Estimates from a network trained on simulations for real and hypothetical materials (not calculations).

Formula; Method; Intergranular segregation free energy [eV]
I in Ta at 500 K; ML-DFT (r2SCAN); -1.26
iridium in gold at 850 K; ML-DFT (r2SCAN); -0.06
oxygen in silver at 600 K; ML-DFT (r2SCAN); -0.36
fluorine in aluminum at 550 K; ML-DFT (r2SCAN); -0.76
ruthenium in aluminum at 550 K; ML-DFT (r2SCAN); -0.48
Te in Cu at 400 K; ML-DFT (r2SCAN); -0.97
iron in silver at 800 K; ML-DFT (r2SCAN); -0.10
hydrogen in silver at 600 K; ML-DFT (r2SCAN); 0.00
indium in aluminum at 500 K; ML-DFT (r2SCAN); -0.51
rhodium in platinum at 600 K; ML-DFT (r2SCAN); 0.07
scandium in gold at 750 K; ML-DFT (r2SCAN); -0.14
iron in silver at 900 K; ML-DFT (r2SCAN); -0.10
arsenic in copper at 450 K; ML-DFT (r2SCAN); -0.63
Ga in W at 850 K; ML-DFT (r2SCAN); -0.98
titanium in molybdenum at 800 K; ML-DFT (r2SCAN); -0.10
carbon in iridium at 600 K; ML-DFT (r2SCAN); -1.21
barium in platinum at 750 K; ML-DFT (r2SCAN); -1.93
iridium in palladium at 650 K; ML-DFT (r2SCAN); -0.14
arsenic in nickel at 650 K; ML-DFT (r2SCAN); -0.63
Mo in Ir at 800 K; ML-DFT (r2SCAN); -0.15
Pd in Al at 750 K; ML-DFT (r2SCAN); -0.37
thallium in copper at 400 K; ML-DFT (r2SCAN); -0.77
rhenium in nickel at 650 K; ML-DFT (r2SCAN); -0.16
fluorine in copper at 500 K; ML-DFT (r2SCAN); -0.97
yttrium in aluminum at 650 K; ML-DFT (r2SCAN); -0.92
barium in copper at 750 K; ML-DFT (r2SCAN); -2.28
magnesium in silver at 700 K; ML-DFT (r2SCAN); -0.13
boron in tungsten at 400 K; ML-DFT (r2SCAN); -3.41
thallium in nickel at 650 K; ML-DFT (r2SCAN); -0.97
zirconium in tantalum at 850 K; ML-DFT (r2SCAN); -0.51
Ca in Pd at 450 K; ML-DFT (r2SCAN); -0.63
iridium in gold at 750 K; ML-DFT (r2SCAN); -0.06